Learned estimates of DFT results for real and hypothetical materials (not first-principles results)

[ML-r²SCAN] Y3Mn3Ag2 (space group P4222): solar absorptance of an opaque sample = 42.0 %
[ML-r²SCAN+U+rVV10] ruthenium chromium oxide (Ru3CrO8) (space group R-3m): solar absorptance of an opaque sample = 70.5 %
[ML-r²SCAN] intermetallic Ta12PdIn3 (space group Pmmm): solar absorptance of an opaque sample = 38.3 %
[ML-r²SCAN] intermetallic Sr2La3AgSn4 (space group P-4m2): solar absorptance of an opaque sample = 51.6 %
[ML-r²SCAN] intermetallic Ca2Ru2Al (space group Immm): solar absorptance of an opaque sample = 44.4 %
[ML-r²SCAN] nickel iridium platinum oxide (NiIrPtO6) (space group P4_2/mnm): solar absorptance of an opaque sample = 64.1 %
[ML-r²SCAN] yttrium copper antimonide (YCu2Sb2) (space group I4/mmm): solar absorptance of an opaque sample = 42.2 %
[ML-r²SCAN] intermetallic CaY3In2Ag2 (space group Pm-3m): solar absorptance of an opaque sample = 46.0 %
[ML-r²SCAN] magnesium rhodium selenide (Mg2RhSe) (space group P6_3/mmc): solar absorptance of an opaque sample = 55.3 %
[ML-r²SCAN] intermetallic BaHfAl6 (space group P4/mmm): solar absorptance of an opaque sample = 40.7 %
[ML-r²SCAN] intermetallic Y4Pt3Pd (space group Pmm2): solar absorptance of an opaque sample = 44.2 %
[ML-r²SCAN] Li3Ca3Zr3Zn16Rh3 (space group P4mm): solar absorptance of an opaque sample = 36.4 %